Properties predicted by machine learning for materials that may not exist (not calculations)

Crystal; Symmetry; Case; Functional; Remark; Result
NaBaGaS3; Pnma; Ba on the S site, growth conditions most conducive to defect formation; ML-r2SCAN with HSE06 band edges; further charges may be stable; formation energy with Fermi level in mid gap 3.4 eV
CeHf3O8; P1; substitutional Gd impurity at the Ce site; an ML model of the study of a defect (r2SCAN, against HSE06's band edges, with one trapped carrier's self-interaction removed); further charges may be stable; defect's formation energy in mid-gap, under the growth that favours it -0.2 eV
RbBSe3; P21/c; substitutional As impurity at the Se site, growth conditions most conducive to defect formation; ML-r2SCAN+rVV10 with HSE06 band edges; further charges may be stable; formation energy with Fermi level in mid gap 0.7 eV
Sr6TiGe2SN6O2; P2/c; O on N's site, in the growth that favours it most; ML-r2SCAN with HSE06 band edges; further charges may be stable; formation energy with Fermi level in mid gap 0.3 eV
NaCdBiSe3; Cm; vacant Se site, growth conditions most conducive to defect formation; ML-r2SCAN+rVV10 with HSE06 band edges; further charges may be stable; formation energy with Fermi level in mid gap 1.1 eV
Lu(SeO3)F; P21/m; substitutional Zr impurity at the Lu site, growth conditions most conducive to defect formation; ML-r2SCAN with HSE06 band edges; further charges may be stable; formation energy with Fermi level in mid gap 0.9 eV
Hf3GeO8; P1; interstitial C; an ML model of the study of a defect (r2SCAN, against HSE06's band edges); further charges may be stable; defect's formation energy in mid-gap, under the growth that favours it 4.7 eV
defect-spinel Al2S3; -; substitutional Mg impurity at the Al site, growth conditions most conducive to defect formation; ML-r2SCAN with HSE06 band edges; further charges may be stable; formation energy with Fermi level in mid gap 0.1 eV
CaIn2P2; P63/mmc; substitutional C impurity at the P site, growth conditions most conducive to defect formation; ML-r2SCAN with HSE06 band edges; further charges may be stable; formation energy with Fermi level in mid gap 1.5 eV
NaPO3; P-1; substitutional Mg impurity at the Na site, growth conditions most conducive to defect formation; ML-r2SCAN with HSE06 band edges; further charges may be stable; formation energy with Fermi level in mid gap 0.5 eV
CsLuF4; Pmma; Cs on F's site, in the growth that favours it most; ML-r2SCAN with HSE06 band edges; further charges may be stable; formation energy with Fermi level in mid gap 0.5 eV
CsTe2S4; P1; vacant S site, growth conditions most conducive to defect formation; ML-r2SCAN+rVV10 with HSE06 band edges; further charges may be stable; formation energy with Fermi level in mid gap 0.5 eV
WS2; R3m; substitutional Nb impurity at the W site, growth conditions most conducive to defect formation; ML-r2SCAN+rVV10 with HSE06 band edges; further charges may be stable; formation energy with Fermi level in mid gap -0.6 eV
Sr6Y2Ga4O15; C2; substitutional N impurity at the O site, growth conditions most conducive to defect formation; ML-r2SCAN with HSE06 band edges; further charges may be stable; formation energy with Fermi level in mid gap 2.0 eV
orthorhombic AgInS2; -; H in an interstitial position; an ML model of the study of a defect (r2SCAN, against HSE06's band edges); further charges may be stable; defect's formation energy in mid-gap, under the growth that favours it 1.0 eV
LiPtRhO4; P21/m; substitutional Cl impurity at the O site; an ML model of the study of a defect (r2SCAN, against HSE06's band edges, with one trapped carrier's self-interaction removed); further charges may be stable; defect's formation energy in mid-gap, under the growth that favours it 2.4 eV
Ba4SbAsO; I4mm; substitutional Gd impurity at the Ba site, growth conditions most conducive to defect formation; ML-r2SCAN+rVV10 with HSE06 band edges; further charges may be stable; formation energy with Fermi level in mid gap -0.1 eV
C2H4CdN8O2; P-1; substitutional F impurity at the O site, growth conditions most conducive to defect formation; ML-r2SCAN with HSE06 band edges; further charges may be stable; formation energy with Fermi level in mid gap 1.8 eV
CaSiAs2; I-42d; In on Si's site, in the growth that favours it most; ML-r2SCAN with HSE06 band edges; further charges may be stable; formation energy with Fermi level in mid gap 0.4 eV
BaCdO2; P3121; substitutional P impurity at the O site, growth conditions most conducive to defect formation; ML-r2SCAN with HSE06 band edges; further charges may be stable; formation energy with Fermi level in mid gap 4.2 eV
CaZnSe2; P-4m2; Ca interstitial, growth conditions most conducive to defect formation; ML-r2SCAN+rVV10 with HSE06 band edges; further charges may be stable; formation energy with Fermi level in mid gap 0.9 eV
CaPbO3; P2/c; interstitial O, in the growth that favours it most; ML-r2SCAN with HSE06 band edges; further charges may be stable; formation energy with Fermi level in mid gap 2.2 eV
CsSnGeSiP3; C2/m; interstitial H; an ML model of the study of a defect (r2SCAN+rVV10, against HSE06's band edges); further charges may be stable; defect's formation energy in mid-gap, under the growth that favours it 1.3 eV
C7H15NO4; P21; substitutional Sb impurity at the H site, growth conditions most conducive to defect formation; ML-r2SCAN with HSE06 band edges; further charges may be stable; formation energy with Fermi level in mid gap 2.8 eV
ordered SrSe0.2S0.8; C2/m; Sr interstitial, growth conditions most conducive to defect formation; ML-r2SCAN with HSE06 band edges; further charges may be stable; formation energy with Fermi level in mid gap 2.0 eV
TiIrSb; F-43m; Br in an interstitial position; an ML model of the study of a defect (r2SCAN+rVV10, against HSE06's band edges); further charges may be stable; defect's formation energy in mid-gap, under the growth that favours it 4.6 eV
CaMg3SiP4; I41/a; substitutional vanadium impurity at the Ca site, growth conditions most conducive to defect formation; ML-r2SCAN with HSE06 band edges; further charges may be stable; formation energy with Fermi level in mid gap 1.3 eV
Sr4AlNbO8; P21/c; substitutional W impurity at the Nb site, growth conditions most conducive to defect formation; ML-r2SCAN with HSE06 band edges; further charges may be stable; formation energy with Fermi level in mid gap -1.4 eV
AgZn2AlSe4; I-42m; vacant Ag site, growth conditions most conducive to defect formation; ML-r2SCAN with HSE06 band edges; further charges may be stable; formation energy with Fermi level in mid gap 0.1 eV
Na4SnO4; P-1; interstitial Na, in the growth that favours it most; ML-r2SCAN with HSE06 band edges; further charges may be stable; formation energy with Fermi level in mid gap -0.6 eV
wolframite InNbO4; -; vacant In site, growth conditions most conducive to defect formation; ML-r2SCAN with HSE06 band edges; further charges may be stable; formation energy with Fermi level in mid gap 3.1 eV
V3AsO9; Cc; Si in an interstitial position; an ML model of the study of a defect (r2SCAN, against HSE06's band edges); further charges may be stable; defect's formation energy in mid-gap, under the growth that favours it 2.6 eV